Surrogate-model predictions

formula & theory & remark & work of separation [J/m²] \\
\hline
I4/m Nb5Se4(100) on Cmce BaB2Se6(001) & estimated r2SCAN+rVV10 & this method failed a lab check: work of separation & 0.19 \\
R32 Ni3Se2(10-11) on R-3m NaScO2(10-11) & estimated r2SCAN+rVV10 & this method failed a lab check: work of separation & 0.55 \\
I-42d AgGaS2(110) on I4/mmm Rb2HgO2(101) & estimated r2SCAN+rVV10 & - & 0.32 \\
Pt2Te3 (0001) [R-3m] on top of YRh2 (111) [Fd-3m] & estimated r2SCAN+rVV10 & - & 1.99 \\
Fm-3m Pb(100) on P43212 ZnP2(001) & estimated r2SCAN+rVV10 & this method failed a lab check: work of separation & 0.67 \\
VH2 (110) [Fm-3m] on top of LaYO3 (100) [Pnma] & estimated r2SCAN+rVV10 & this method failed a lab check: work of separation & 1.82 \\
PdTe2 (0001) [P-3m1] on top of K3Bi (0001) [P6_3/mmc] & estimated r2SCAN+rVV10 & this method failed a lab check: work of separation & 0.59 \\
Au (100) [Fm-3m] on top of FeRh (110) [Pm-3m] & estimated r2SCAN+rVV10 & - & 3.45 \\
P6/mmm YB2(10-11) on Fm-3m NaF(100) & estimated r2SCAN+rVV10 & this method failed a lab check: work of separation & 0.72 \\
Sr(001) on MgGa2O4(001) (spinel structure) & estimated r2SCAN+rVV10 & this method failed a lab check: a work of adhesion's change between two substrates & 1.18 \\
I4/mmm NbPd3(101) on P-421m BaSe3(101) & estimated r2SCAN+rVV10 & this method failed a lab check: work of separation & 3.13 \\
CaO2H2 (0001) [P-3m1] on top of MoTe2 (0001) [P6_3/mmc] & estimated r2SCAN+rVV10 & - & 0.28 \\
Nb3B4 (101) [Immm] on top of PtTe (0001) [R-3m] & estimated r2SCAN+rVV10 & - & 1.79 \\
LuIr2 (111) [Fd-3m] on top of Ti2AlN (0001) [P6_3/mmc] & estimated r2SCAN+rVV10 & - & 5.85 \\
Ba3TiS5 (001) [I4/mcm] on top of SrZrO3 (010) [Pnma] & estimated r2SCAN+rVV10 & - & 0.99 \\
Mg2Sn (110) [Fm-3m] on top of SrTiO3 (110) [Pm-3m] & estimated r2SCAN+rVV10 & - & 1.5 \\